Estimates for ideal, clean interfaces

crystal & method & remark & work of separation [J/m²] \\
\hline
BaSnO$_3$(100)/Pr$_2$O$_2$Te(103) interface & ML-r²SCAN+rVV10 & - & 1.5 \\
AlF$_3$(01-12)/Ag$_2$GeO$_3$(010) interface & ML-r²SCAN+rVV10 & - & 1 \\
I4/mcm W2B(101) on I4/mmm RbAgO(110) & ML-r²SCAN+rVV10 & this method failed a lab check: work of separation & 1.4 \\
ScPdSb(110)/KPrS$_2$(10-14) interface & ML-r²SCAN+rVV10 & - & 0.8 \\
P213 PtAl(100) on P-1 Ca2V2O7(100) & ML-r²SCAN+rVV10 & this method failed a lab check: work of separation & 1.3 \\
Co$_2$Si(100)/cubic GaN(100) interface & ML-r²SCAN+rVV10 & this method failed a lab check: work of separation & 3.9 \\
Pnma LaGaO3(001) on I-42d CuGaSe2(110) & ML-r²SCAN+rVV10 & - & 1.3 \\
Pm-3m Ti3InN(100) on I41/amd Mo2N(001) & ML-r²SCAN+rVV10 & - & 5.2 \\
Hf(10-11)/Co$_2$FeAl(110) interface & ML-r²SCAN+rVV10 & - & 4.2 \\
NiSi(111)/SnSe(010) [Cmcm] interface & ML-r²SCAN+rVV10 & this method failed a lab check: work of separation & 1.5 \\
Ge(111)/Cs$_2$P$_3$(111) interface & ML-r²SCAN+rVV10 & - & 0.5 \\
RhF$_3$(01-12)/Si$_2$N$_2$O(100) interface & ML-r²SCAN+rVV10 & - & 3.4 \\
Zr(0001) on top of MoO$_2$(100) & ML-r²SCAN+rVV10 & this method has passed no lab check, and failed one on pairs that react & 3.7 \\
Pm-3m ScRh3(111) on I4/mmm Mn2Au(110) & ML-r²SCAN+rVV10 & - & 3.7 \\
TbZn(110)/SrZn$_2$P$_2$(0001) interface & ML-r²SCAN+rVV10 & this method failed a lab check: work of separation & 1.7 \\
AuSn(0001)/ScAl$_3$(111) interface & ML-r²SCAN+rVV10 & - & 2.4 \\
Pb(100)/Fe(100) interface & ML-r²SCAN+rVV10 & - & 2.2 \\
NiSi$_2$(111)/MoSe$_2$(0001) interface & ML-r²SCAN+rVV10 & this method failed a lab check: work of separation & 0.4 \\
Ti$_2$N(210)/RuAs$_2$(010) interface & ML-r²SCAN+rVV10 & this method failed a lab check: work of separation & 3.5 \\
HfRu(111)/Ti$_3$SiC$_2$(0001) interface & ML-r²SCAN+rVV10 & - & 4.9 \\
Cs(100)/CaCl$_2$(110) interface & ML-r²SCAN+rVV10 & this method failed a lab check: work of separation & 0.3 \\
P63/mmc Ti(10-11) on Pnma ZrGe(010) & ML-r²SCAN+rVV10 & - & 3.6 \\
NbC(100)/Zr(0001) interface & ML-r²SCAN+rVV10 & - & 3.6 \\
ZrSi$_2$(010)/LaCuO$_3$(01-12) interface & ML-r²SCAN+rVV10 & - & 5.9 \\